Neural-network predictions for materials that may not exist (not first-principles results).

[ML-r2SCAN with HSE06 band edges] niobium-tin/zinc oxide (000-1) Schottky contact (remark: this method failed a lab check): n-type Schottky barrier = 0.23 eV
[ML-r2SCAN with HSE06 band edges] lanthanum monogermanide/4H-SiC(000-1) Schottky contact (remark: this method failed a lab check): n-type Schottky barrier = 2.21 eV
[ML-r2SCAN with HSE06 band edges] Ti3Cu4/Ga2AsP(001) Schottky contact (remark: this method failed a lab check): n-type Schottky barrier = 0.92 eV
[ML-r2SCAN with HSE06 band edges] RhSn on 3C-SiC(110) (remark: this method failed a lab check): n-type Schottky barrier = 0.74 eV
[ML-r2SCAN with HSE06 band edges] Ti2In5 on Si(110), with segregated Pt (remark: this method failed a lab check): n-type Schottky barrier = 0.61 eV
[ML-r2SCAN with HSE06 band edges] MoNi3/Ga2AsP(001) Schottky contact (remark: this method failed a lab check): n-type Schottky barrier = 1.13 eV
[ML-r2SCAN with HSE06 band edges] YB2 on Si(111), with segregated S (remark: this method failed a lab check): n-type Schottky barrier = 0.46 eV
[ML-r2SCAN with HSE06 band edges] ZrIr2/β-Ga2O3(-201) Schottky contact (remark: this method failed a lab check): n-type Schottky barrier = -0.07 eV
[ML-r2SCAN with HSE06 band edges] NbGa3/silicon(110) Schottky contact, with Ga segregation (remark: this method failed a lab check): n-type Schottky barrier = 0.54 eV
[ML-r2SCAN with HSE06 band edges] ScCo/H-terminated diamond(110) Schottky contact (remark: this method failed a lab check): n-type Schottky barrier = 4.60 eV
[ML-r2SCAN with HSE06 band edges] NbPd3/boron phosphide (001) Schottky contact (remark: this method failed a lab check): n-type Schottky barrier = 1.27 eV
[ML-r2SCAN with HSE06 band edges] Re3B/c-BN(001) Schottky contact (remark: this method failed a lab check): n-type Schottky barrier = 3.17 eV
[ML-r2SCAN with HSE06 band edges] Co on H-terminated diamond(111) (remark: this method failed a lab check): n-type Schottky barrier = 4.74 eV
[ML-r2SCAN with HSE06 band edges] ScPd3/SiGe(100) Schottky contact (remark: this method failed a lab check): n-type Schottky barrier = 0.61 eV
[ML-r2SCAN with HSE06 band edges] ZrZn on InP(110) (remark: this method failed a lab check): n-type Schottky barrier = 0.27 eV
[ML-r2SCAN with HSE06 band edges] europium disilicide/aluminum nitride (10-10) Schottky contact (remark: this method failed a lab check): n-type Schottky barrier = 2.34 eV
[ML-r2SCAN with HSE06 band edges] WIr/H-terminated diamond(100) Schottky contact (remark: this method failed a lab check): n-type Schottky barrier = 4.83 eV
[ML-r2SCAN with HSE06 band edges] lanthanum disilicide/SiGe(110) Schottky contact (remark: this method failed a lab check): n-type Schottky barrier = 0.84 eV
[ML-r2SCAN with HSE06 band edges] Ta3Sb/Cd2SeTe(001) Schottky contact (remark: this method failed a lab check): n-type Schottky barrier = 0.13 eV
[ML-r2SCAN with HSE06 band edges] LaIr5 on β-Ga2O3(-201) (remark: this method failed a lab check): n-type Schottky barrier = 0.25 eV
[ML-r2SCAN with HSE06 band edges] Ag3Sb/cadmium sulfide (000-1) Schottky contact (remark: this method failed a lab check): n-type Schottky barrier = 0.57 eV
[ML-r2SCAN with HSE06 band edges] CaAl2 on Ge(001) (remark: this method failed a lab check): n-type Schottky barrier = 0.33 eV
[ML-r2SCAN with HSE06 band edges] pentatitanium trisilicide/gallium antimonide (110) Schottky contact (remark: this method failed a lab check): n-type Schottky barrier = 0.29 eV
[ML-r2SCAN with HSE06 band edges] Ti2Cu3 on GaN(000-1) (remark: this method failed a lab check): n-type Schottky barrier = 0.63 eV